Ba2LaAg5S6 [C2/m], Zr on La's site, in the growth that favours it most by ML-r2SCAN with HSE06 band edges (remark: further charges may be stable) → defect formation energy with EF halfway between the VBM and CBM 0.96 eV
La2O3 [C2/m], interstitial O, in the growth that favours it most by ML-r2SCAN with HSE06 band edges (remark: further charges may be stable) → defect formation energy with EF halfway between the VBM and CBM 0.18 eV
AgCd₂GaS₄ [I-42m], Sn substituting for Cd (Sn(Cd)), in the growth regime where the defect forms most readily by ML-r2SCAN with HSE06 band edges (remark: further charges may be stable) → defect formation energy with EF halfway between the VBM and CBM 0.75 eV
HgCdSe2 [P-4m2], interstitial Mo by an ML model of the study of a defect (r2SCAN+rVV10, against HSE06's band edges) (remark: further charges may be stable) → defect formation energy E_f (EF at midgap, most favorable chemical potentials) 2.00 eV
yttrium pyrogermanate [Fd-3m], N substituting for O (N(O)), in the growth regime where the defect forms most readily by ML-r2SCAN with HSE06 band edges (remark: further charges may be stable) → defect formation energy with EF halfway between the VBM and CBM 2.72 eV
MgAlSbTe [Pc], Ag on Al's site by an ML model of the study of a defect (r2SCAN+rVV10, against HSE06's band edges, with one trapped carrier's self-interaction removed) (remark: further charges may be stable) → defect formation energy E_f (EF at midgap, most favorable chemical potentials) 1.36 eV
LaY₁₅O₂₄ [C2], La-on-Y antisite defect (La(Y)), in the growth regime where the defect forms most readily by ML-r2SCAN with HSE06 band edges (remark: further charges may be stable) → defect formation energy with EF halfway between the VBM and CBM 0.10 eV
Ag₃TaS₄ [P-43m], Ta interstitial (Taᵢ), in the growth regime where the defect forms most readily by ML-r2SCAN+rVV10 with HSE06 band edges (remark: further charges may be stable) → defect formation energy with EF halfway between the VBM and CBM 5.99 eV
Na2Zr2PtSe8S3 [C2/c], Na vacancy, in the growth that favours it most by ML-r2SCAN+rVV10 with HSE06 band edges (remark: further charges may be stable) → defect formation energy with EF halfway between the VBM and CBM 0.51 eV
calcium metasilicate [P2₁/c], Cl in an interstitial position (Clᵢ), in the growth regime where the defect forms most readily by ML-r2SCAN with HSE06 band edges (remark: further charges may be stable) → defect formation energy with EF halfway between the VBM and CBM 2.11 eV
Mg2GeO4 [Pnma], Na on Mg's site, in the growth that favours it most by ML-r2SCAN with HSE06 band edges (remark: further charges may be stable) → defect formation energy with EF halfway between the VBM and CBM 0.84 eV
K2PdSi5S12 [P4/nbm], P on S's site by an ML model of the study of a defect (r2SCAN, against HSE06's band edges, with one trapped carrier's self-interaction removed) (remark: further charges may be stable) → defect formation energy E_f (EF at midgap, most favorable chemical potentials) 1.88 eV
InGaO3 [C2/m], In on O's site, in the growth that favours it most by ML-r2SCAN with HSE06 band edges (remark: further charges may be stable) → defect formation energy with EF halfway between the VBM and CBM 1.67 eV
BeAl₂SiO₆ [P2₁/c], vacant Be site (Va(Be)), in the growth regime where the defect forms most readily by ML-r2SCAN with HSE06 band edges (remark: further charges may be stable) → defect formation energy with EF halfway between the VBM and CBM 0.33 eV
MgGeAs2 [I-42d], Ga on Ge's site, in the growth that favours it most by ML-r2SCAN with HSE06 band edges (remark: further charges may be stable) → defect formation energy with EF halfway between the VBM and CBM 0.26 eV
Cd₄MgS₅ [R3m], vacant S site (Va(S)), in the growth regime where the defect forms most readily by ML-r2SCAN with HSE06 band edges (remark: further charges may be stable) → defect formation energy with EF halfway between the VBM and CBM 1.19 eV